formula & space group & theory & remark & result \\
\hline
Mg$_5$Ga$_9$Ni$_{12}$BiPd$_8$ & Cm, monoclinic & ML-r2SCAN & - & maximum plasma frequency 4.81 eV \\
Sr$_3$TaO$_6$ & P$\bar{1}$, triclinic & ML-r2SCAN & - & elastic stiffness C11 164 GPa \\
CaZn$_3$As$_8$O$_{24}$ & P$\bar{3}$1m, trigonal & ML-r2SCAN & - & predicted smallest direct band-gap energy E$_g$,dir 2.88 eV \\
Sm$_2$SrO$_4$ & I4/mmm, tetragonal & ML-r2SCAN & 4f levels left out & predicted volumetric deformation potential of the energy gap 0.19 eV \\